C32H34 in P-1, point defect Vac_C | ML-r2SCAN with HSE06 band edges (remark: further charges may be stable) | ε(+/0) − Ev: 0.16 eV
PtZnF6 in R-3, point defect S_F | ML-r2SCAN with HSE06 band edges (remark: further charges may be stable) | ε(+/0) − Ev: 1.35 eV
Bi3SbO7 in P-1, W on Sb's site | ML-HSE06 (remark: further charges may be stable) | ε(+/0) − Ev: 2.55 eV
MgBaAsF in P4/nmm, point defect Ta_Mg | ML-DD-RSH-CAM (remark: further charges may be stable) | ε(+/0) − Ev: 2.15 eV
C13H13ClN4O in P-1, point defect F_O | ML-r2SCAN with HSE06 band edges (remark: further charges may be stable) | ε(+/0) − Ev: 1.28 eV
FeNiON in Pca21, point defect H_i | ML-HSE06 (remark: further charges may be stable) | ε(+/0) − Ev: 1.58 eV
ordered Ga0.5Al0.5P in R3m, point defect Cr_Ga | ML-r2SCAN with HSE06 band edges (remark: further charges may be stable) | ε(+/0) − Ev: 0.60 eV
ZnCuAgSiTe4 in I-4, Cu-site vanadium | ML-r2SCAN+rVV10 with HSE06 band edges (remark: further charges may be stable) | ε(+/0) − Ev: 0.88 eV
scandium trifluoride in Pm-3m, point defect Zr_Sc | ML-r2SCAN with HSE06 band edges (remark: further charges may be stable) | ε(+/0) − Ev: 7.49 eV
ordered MgBr0.5Cl1.5 in R-3m, point defect Sc_Mg | ML-r2SCAN+rVV10 with HSE06 band edges (remark: further charges may be stable) | ε(+/0) − Ev: 4.22 eV
zinc(II) selenide in F-43m, point defect F_Se | ML-HSE06 (remark: further charges may be stable) | ε(+/0) − Ev: 2.12 eV
Sc16MoPb7O34 in P41, O on Sc's site | ML-DD-RSH-CAM (remark: further charges may be stable) | ε(+/0) − Ev: 1.13 eV
ZrLu2O5 in Cmcm, point defect N_O | ML-HSE06 (remark: further charges may be stable) | ε(+/0) − Ev: 1.41 eV
hafnium disulphide in P-3m1, point defect Hf_i | ML-HSE06 (remark: further charges may be stable) | ε(+/0) − Ev: 1.83 eV
HgCu2SiTe4 in I-42m, point defect P_Si | ML-HSE06 (remark: further charges may be stable) | ε(+/0) − Ev: 0.62 eV
CdK2O2 in Pbcn, point defect Vac_O | ML-r2SCAN with HSE06 band edges (remark: further charges may be stable) | ε(+/0) − Ev: 1.75 eV
UNa2F8 in I4/mmm, point defect Vac_F | ML-r2SCAN with HSE06 band edges (remark: further charges may be stable) | ε(+/0) − Ev: 2.99 eV
AlInCu2Te4 in I-4, point defect Mg_In | ML-DD-RSH-CAM (remark: further charges may be stable) | ε(+/0) − Ev: 0.01 eV
Al2SrAs2O7 in R-3, point defect F_O | ML-HSE06 (remark: further charges may be stable) | ε(+/0) − Ev: 3.12 eV
β-silver aluminum oxide, point defect Sr_Ag | ML-r2SCAN with HSE06 band edges (remark: further charges may be stable) | ε(+/0) − Ev: 2.35 eV
NbCu2KSe4 in Ama2, point defect Ni_Se | ML-r2SCAN+rVV10 with HSE06 band edges (remark: further charges may be stable) | ε(+/0) − Ev: 0.58 eV
ordered InAs0.75P0.25 in Pmm2, point defect Sn_In | ML-r2SCAN+rVV10 with HSE06 band edges (remark: further charges may be stable) | ε(+/0) − Ev: 0.63 eV
zinc oxysulfate in P21/m, point defect C_O | ML-DD-RSH-CAM (remark: further charges may be stable) | ε(+/0) − Ev: 4.16 eV